Sc$_5$SeSn$_3$ [P6$_3$/mcm]; ML-r2SCAN meta-GGA; formation energy from the elements: -1.0 eV atom⁻¹
Ag$_6$GeO$_8$Se [I4$_1$/amd]; ML-r2SCAN meta-GGA; estimated band-gap energy: 0.0 eV
a-Ti$_{0.8}$Sc$_{0.2}$O$_{1.9}$ on GaN; ML-r²SCAN with hybrid band edges (remark: a learned potential made the glass; this method failed a lab check); conduction-band offset ΔE$_c$ (Ti$_{0.8}$Sc$_{0.2}$O$_{1.9}$ minus GaN): 0.7 eV
Li5AgB6C6 [R-3m], (0001) surface; ML-r2SCAN meta-GGA; specific surface energy: 0.8 J/m^2
Eu/6H-SiC(000$\bar{1}$); ML-r2SCAN meta-GGA; interfacial energy per unit area (γ$_{int}$): 1.0 J/m^2
fcc Pt(110) on an orthorhombic BaTiO$_3$(100) substrate; ML-r²SCAN+rVV10 with HSE06 band edges (remark: this method failed a lab check); n-type barrier height: 0.7 eV
bcc tungsten, dilute Sn dopant; ML-r2SCAN meta-GGA; heat of solution ΔH$_{sol}$ from the pure element: 1.8 eV
Hf$_2$Si/GaN(10$\bar{1}$0); ML-r2SCAN meta-GGA; interfacial energy per unit area (γ$_{int}$): -0.2 J/m^2